Approximate values from a learned model for possibly hypothetical materials (not simulated directly)

Crystal  Functional  Remark  Mass per unit volume [g/cm^3]
amorphous W59Sr41 oxide  ML-r2SCAN+rVV10  a learned potential made the glass  5.63
zirconium hafnium aluminum yttrium oxide glass (Zr₀.₃₄Hf₀.₂₇Al₀.₂₂Y₀.₁₇O₁.₈₀₅)  ML-r2SCAN+rVV10  a learned potential made the glass  6.20
aluminum titanium zirconium lanthanum oxide glass (Al₀.₅₆Ti₀.₁₉Zr₀.₁₄La₀.₁₁O₁.₆₆₅)  ML-r2SCAN+rVV10  a learned potential made the glass  4.16
IGTO glass (Ga:In:Sn = 62:30:8)  ML-r2SCAN+rVV10  a learned potential made the glass  5.94